Estimates, from a fitted model

Columns: ML-estimated band gap energy [eV]; ML-estimated bulk modulus [GPa]; ML-estimated Debye temperature Θ_D [kelvin]; ML-estimated thermal conductivity [W/(m K)]
Rb2RhC2: 2.14, 34, 201, 2.59
K2CdGeSe5: 2.21, 20, 169, 0.64
Na2S0.6W0.4O4 [Fddd]: 4.55, 44, 360, 1.62
Mg0.95Bi0.05Sc2Se4: 2.16, 66, 257, 2.79
ZrTe3O10: 3.79, 60, 377, 2.84
Li2Cd0.3Zn0.7SnS4: 2.88, 43, 300, 3.24
K2Pt(IO3)6: 2.41, 30, 221, 1.08
KTlS3: 2.04, 20, 170, 0.68